| Formula | Theory | Unrelaxed W_sep [J/m2] |
|---|---|---|
| monolayer ZrSe2 supported on TaN(100) | ML-r2SCAN+rVV10 | 1.69 |